Rough figures, taken from calculations and perturbed at random.

Within the approximate PBE0 approximation, the (+/0) CTL above the VBM for Al on Zn's site next to N on O's site in InGaZnO4 (P2/m, an ordered alloy) takes the value about 1.78 eV.
The metastable (2−/3−) CTL above the VBM that approximate r2SCAN assigns to the complex formed by Mg replacing Hf and Mg replacing Hf in HZO (#7, an ordered alloy) (remark: the host may rearrange around Mg_Hf–Mg_Hf(-2)) is 1.05 eV.
Question: For a GaGeTe/InSe van der Waals heterostructure, what is the conduction band offset ΔEc (positive if lower in the bottom layer) in approximate r²SCAN+rVV10 with HSE06 band edges? Answer: about 0.18 eV.
The table lists the approximate r2SCAN diffusion activation energy for diffusion of the Cr_Ta-V_Ta complex in bcc tantalum (#229) as 4.11 eV.
According to approximate r2SCAN, the vacancy formation energy for diffusion of the Pt_Ag-V_Ag complex in fcc silver (#225) equals about 1.22 eV.
The short answer is that the approximate HSE06 metastable (−/2−) CTL above the VBM for the complex formed by Sr replacing Zr and Ca replacing Zr in baddeleyite (zirconia) (remark: the host may rearrange around Ca_Zr–Sr_Zr(-2)) is 1.15 eV.
